Compound & Space group & System & Theory & Remark & Transition level above valence band (+1/0) [eV] \\
\hline
cubic CdZn3Se4 & #215 & Al at the Zn position & ML-HSE06 & further charges may be stable & 2.1 \\
monoclinic Al2Te5 & #12 & F at the Te position & ML-HSE06 & further charges may be stable & 0.8 \\
orthorhombic SrGa4O7 & #31 & native O interstitial & ML-DD-RSH-CAM & further charges may be stable & 2.9 \\
ZnMgSi2O6 & C2/c & Si on Mg's site & ML-r2SCAN with HSE06 band edges & further charges may be stable & 4.8 \\
ScPdSb & F-43m & Br on Sb's site & ML-DD-RSH-CAM & further charges may be stable & 0.3 \\
monoclinic strontium lutetium oxide & #8 & vacancy on the O sublattice & ML-HSE06 & further charges may be stable & 4.1 \\
monoclinic Li4CdGe2S7 & #9 & Tb at the Cd position & ML-r2SCAN with HSE06 band edges & further charges may be stable; 4f levels left out & 2.7 \\
cubic Ba4Sb6O19 & #197 & La at the Ba position & ML-HSE06 & further charges may be stable & 2.7 \\